Surrogate-model predictions

When substitutional Mg on the Al site and Fe on the Al sublattice side by side in α-Al2O3 is calculated with ML-HSE06, the binding energy (positive if they attract) (Fe_Al(+1) + Mg_Al(0) → Fe_Al–Mg_Al(+1)) is 0.85 eV.